Output of a DFT surrogate for known or invented materials (not first-principles results).

* VIrB2 [Amm2]: ML-r²SCAN heat of formation -0.53 eV/atom
* Sr8Zn3As9Ir4 [C2221]: ML-r2SCAN+rVV10 heat of formation -0.94 eV/atom
* triclinic HfZr2Ni4SnO12 [P1]: ML-r2SCAN+rVV10 heat of formation -2.44 eV/atom
* tetragonal HfPd4Au3 [P4/mmm]: ML-r²SCAN heat of formation -0.49 eV/atom
* TcNi5Rh2 [I4/mmm]: ML-r²SCAN heat of formation 0.06 eV/atom
* CsK2MgF5 [Immm]: ML-r²SCAN heat of formation -3.29 eV/atom
* P3S5 [P1]: ML-r2SCAN+rVV10 heat of formation -0.17 eV/atom
* La2Pd2Ga3 [Cmcm]: ML-r²SCAN heat of formation -0.81 eV/atom